Cd2HfZr3P6 [P3m1], (01-11) surface by ML-DFT (r2SCAN) -> specific surface energy 0.84 J/m^2
HfNb2ON4 [Cmcm], (011) facet by ML-DFT (r2SCAN) -> specific surface energy 1.19 J/m^2
Li2Zr3N4 [P3m1], (0001) facet by ML-DFT (r2SCAN) -> specific surface energy 0.28 J/m^2
Ra2Ca3PdSb3 [P6_3/mcm], (10-10) facet by ML-DFT (r2SCAN) -> specific surface energy 0.57 J/m^2